# Estimates from a network trained on simulations for possibly hypothetical materials

Calculations on Ti₃AlPt₈ [C2/m] with ML-r2SCAN yield a λ at the reflectance dip of 567 nm.
Calculations on TiMo₅ [Cmmm] with ML-r2SCAN yield a λ at the reflectance dip of 412 nm.
With ML-r2SCAN, we obtain for Cr₃Pd₁₃Ru₂₁Rh₃ [Cmmm] a λ at the reflectance dip of 443 nm.
Calculations on LaZrS₂ [R-3m] with ML-r²SCAN+rVV10 yield a λ at the reflectance dip of 414 nm.